Surrogate-model predictions

With surrogate r²SCAN+rVV10, we obtain for the SrHg(111)/Ho(0001) interface a work of separation of 2 J/m^2.

Calculations on the hexagonal NbN(10-10)/RbBr(100) interface with surrogate r²SCAN+rVV10 (remark: this method failed a lab check: work of separation) yield a work of separation of 0.3 J/m^2.

Calculations on the PdAs2(110)/Ti4O5(101) interface with surrogate r²SCAN+rVV10 yield a work of separation of 2.9 J/m^2.

With surrogate r²SCAN+rVV10, we obtain for the Co2B(211)/VNi3(001) interface a work of separation of 5.5 J/m^2.